Learned estimates of DFT results for known or invented materials.

Q: What does ML-r2SCAN meta-GGA give for Ni₂RhPt (P4/mmm)?
A: The interband ε2 (1.5 eV) is 37.1.

Task: estimate the ML-r2SCAN meta-GGA result for LaHf₄N₆ (Cmcm).
Answer: interband ε2 (1.5 eV) 2.49

Task: estimate the ML-r2SCAN meta-GGA result for YMg2Ti2 (P4/mbm).
Answer: interband ε2 (1.5 eV) 29.6

Q: What does ML-r2SCAN meta-GGA give for TiAsRhPt (I4̄m2)?
A: The interband ε2 (1.5 eV) is 25.8.

Q: What does ML-r2SCAN meta-GGA give for Sc₅NiGa₄ (P4/mmm)?
A: The interband ε2 (1.5 eV) is 29.5.

Task: estimate the ML-r2SCAN meta-GGA result for Y₂MgAu₄Al₃ (P4̄m2).
Answer: interband ε2 (1.5 eV) 14.6

Q: What does ML-r2SCAN meta-GGA give for HfRhSn₂ (P4/nmm)?
A: The interband ε2 (1.5 eV) is 29.4.

Task: estimate the ML-r2SCAN meta-GGA result for ZrIr4Ge3 (P4/mmm).
Answer: interband ε2 (1.5 eV) 17.7

Task: estimate the ML-r2SCAN meta-GGA result for La2Pt6CuZn (R-3m).
Answer: interband ε2 (1.5 eV) 25.6

Q: What does ML-r2SCAN meta-GGA give for Zr₄ScSi₄Ir₃Rh₇ (Pm)?
A: The interband ε2 (1.5 eV) is 21.2.

Q: What does ML-r2SCAN meta-GGA give for WMn5Pd2 (I4/mmm)?
A: The interband ε2 (1.5 eV) is 33.6.

Q: What does ML-r2SCAN meta-GGA give for LaMn₃Ge₂IrPt₈ (P2)?
A: The interband ε2 (1.5 eV) is 30.9.

Q: What does ML-r2SCAN meta-GGA give for InNbO2F (P4mm)?
A: The interband ε2 (1.5 eV) is 1.19.

Q: What does ML-r2SCAN meta-GGA give for CsNb₃₀C₁₇O₆ (C2/m)?
A: The interband ε2 (1.5 eV) is 21.2.

Task: estimate the ML-r2SCAN meta-GGA result for La8Y5Al4Zn3Pd (P-4m2).
Answer: interband ε2 (1.5 eV) 29.9

Task: estimate the ML-r2SCAN meta-GGA result for TmAuZn₄ (P6̄m2).
Answer: interband ε2 (1.5 eV) 20.4

Task: estimate the ML-r2SCAN meta-GGA result for Sc₂RuPd₃B₄ (P4̄m2).
Answer: interband ε2 (1.5 eV) 23.6

Q: What does ML-r2SCAN meta-GGA give for La₈MnGa₃FeSi₃ (P6̄m2)?
A: The interband ε2 (1.5 eV) is 24.3.

Task: estimate the ML-r2SCAN meta-GGA result for Hf₃Si (Pm3̄n).
Answer: interband ε2 (1.5 eV) 27.8

Q: What does ML-r2SCAN meta-GGA give for Ba₂AgGa₃Pd₄ (P4̄m2)?
A: The interband ε2 (1.5 eV) is 18.4.

Task: estimate the ML-r2SCAN meta-GGA result for Ca₂Mg₃Ni₂ (C2/m).
Answer: interband ε2 (1.5 eV) 17.0

Task: estimate the ML-r2SCAN meta-GGA result for Pd₃AgB (Amm2).
Answer: interband ε2 (1.5 eV) 17.0

Q: What does ML-r2SCAN meta-GGA give for Cu₃Ru₄Al (Pmmm)?
A: The interband ε2 (1.5 eV) is 27.8.

Task: estimate the ML-r2SCAN meta-GGA result for Y₅Zn₃ (P4/ncc).
Answer: interband ε2 (1.5 eV) 22.6

Q: What does ML-r2SCAN meta-GGA give for ZnGeSb₂PdPt₈Rh₉ (P4mm)?
A: The interband ε2 (1.5 eV) is 38.4.

Task: estimate the ML-r2SCAN meta-GGA result for LaYAg2 (I4/mmm).
Answer: interband ε2 (1.5 eV) 13.3

Q: What does ML-r2SCAN meta-GGA give for Ba2NpZrTi6 (P-3m1)?
A: The interband ε2 (1.5 eV) is 28.1.

Task: estimate the ML-r2SCAN meta-GGA result for Cr2Pd9Sb (P4/mmm).
Answer: interband ε2 (1.5 eV) 30.5

Q: What does ML-r2SCAN meta-GGA give for Sc4KPSe2 (P2/m)?
A: The interband ε2 (1.5 eV) is 8.4.

Q: What does ML-r2SCAN meta-GGA give for Ni3Zn2Al (P4/mmm)?
A: The interband ε2 (1.5 eV) is 14.4.

Q: What does ML-r2SCAN meta-GGA give for Sc₅SeS₃N (P6₃/mmc)?
A: The interband ε2 (1.5 eV) is 14.4.

Q: What does ML-r2SCAN meta-GGA give for Rh₄Mn₃Ge (P4/mmm)?
A: The interband ε2 (1.5 eV) is 25.9.